Approximate values from a learned model for real and hypothetical materials (not simulated directly)

KZnH9C2O10 [P-1]; ML-r2SCAN+U; elastic stiffness C44: 14.5 GPa
Cu2TiSnTe2As2 [I4/mmm]; ML-r2SCAN+rVV10; elastic stiffness C44: 24.3 GPa
Ca3Ga3SbGe2O14 [P321]; ML-r2SCAN; elastic stiffness C44: 36.4 GPa
BaBe2V2O8 [R-3]; ML-r2SCAN; elastic stiffness C44: 39.3 GPa